Properties predicted by machine learning for real and hypothetical materials

1. GaYF6 in R-3: ML-r²SCAN + SOC conduction spin splitting 0.0 meV